Sc4Al9Ga3Ge2 (C2/m) by ML-r²SCAN → max. plasma freq. 4.70 eV
Ba$_3$SnO(110) (Pm$\bar{3}$m)/Ta$_2$Si(112) (I4/mcm) stack by ML-r²SCAN+rVV10 → closest atomic contact across the interface 2.80 Å
O12 P1 Sc1 Sm6 (P2$_1$/c) by ML-r²SCAN+rVV10 → c$_v$ at 298 K 0.344 J/(g K)
Pt2 Si4 Ta1 (R$\bar{3}$m) by ML-r²SCAN → volume-normalized absorption cross section of a small nanosphere in water (400–700 nm) 13.1 μm²/μm³